Machine-learning estimates, not calculations

monoclinic HfO2, Sc on Hf's site next to interstitial Ni by ML-HSE06 (remark: shallow levels aren't counted) → transition level above valence band (-1/-2) 5.56 eV